ML-r2SCAN+rVV10 predicts that Cs3Nd(PO4)2 (P21/m) has a G of 23 GPa.